Surrogate-model predictions for real and hypothetical materials.

Within ML-HSE06 hybrid DFT, La₀.₄₃Si₀.₄₁Al₀.₁₆O₁.₇₁ glass (remark: a learned potential made the glass) is found to have an estimated gap with tail states of 5.7 eV.
Within ML-r²SCAN+rVV10, P-6m2 MoC(10-11) on Fm-3m CaS(100) (remark: this method failed a lab check) is found to have a work of separation of 1.3 J/m².
Pb(111) on CaWO4(112) (scheelite structure) was studied in ML-r²SCAN+rVV10 with HSE06 band edges, where its electron barrier equals 1.1 eV.
Within ML-r²SCAN with HSE06 band edges, Ti on C's site in C12H12CoN8 (space group P21/c) (remark: further charges may be stable) is found to have a transition level above valence band (+1/0) of 1.3 eV.
Within ML-r²SCAN+rVV10 with HSE06 band edges, monolayer WSSe (S side down) on Au(110) (remark: this method failed a lab check) is found to have an electron barrier of 0.5 eV.
Within ML-r²SCAN+rVV10, without spin-orbit coupling, averaged at 300 K, over all directions, Sc₂C₂O₇ (space group I-4) is found to have a mean hole mass of 4 mₑ.
ZnNa₂Si₃O₈ (space group P2₁) was studied in ML-r²SCAN and HSE06, where its static dielectric constant equals 5.9.
Within ML-r2SCAN meta-GGA, Pd₆La₂Sb (space group R-3m) is found to have a bulk modulus of 114 GPa.
Within ML-HSE06+D3, ordered Mg₀.₂₅Hg₀.₅Zn₀.₂₅Te (space group Cmce) is found to have an estimated band gap of 1.3 eV.
Within ML-r2SCAN meta-GGA, GaZn₂Yb₂ (space group Cmmm) is found to have a formation energy of -0.4 eV/atom.
Within ML-r²SCAN+rVV10, Cu (111) bonded to BaF₂ (111) (remark: this method failed a lab check) is found to have a work of separation of 0.5 J/m².
Within ML-r2SCAN meta-GGA, the amorphous ZrO₂/Rh₃Fe interface (remark: a learned potential made the glass; this method failed a lab check) is found to have an effective work function of 4.7 eV.
Within ML-r2SCAN meta-GGA, AsVPt₆(113) surface (space group P4/mmm) is found to have a work function of 5.1 eV.
Within ML-r²SCAN+rVV10, TlTa₃S(100) surface (space group Cmcm) is found to have a work function of 4.2 eV.
Within ML-r2SCAN meta-GGA, Zr₁₉Ge₅(023) surface (space group P2/m) is found to have a work function of 3.6 eV.
La₂O₂Te (101) on top of BaMg₂Sb₂ (0001) was studied in ML-r²SCAN+rVV10 (remark: this method failed a lab check), where its work of separation equals 1.0 J/m².